Machine-learning estimates, not calculations

rhombohedral PtTe(0001)/hexagonal TaS$_2$(0001) junction by surrogate r²SCAN+rVV10 → work per unit area to separate the interface into two free surfaces 0.43 J/m^2
tetragonal Cu$_2$ZnSiTe$_4$(001)/tetragonal Cu$_2$CdGeSe$_4$(001) junction by surrogate r²SCAN+rVV10 → work per unit area to separate the interface into two free surfaces 0.67 J/m^2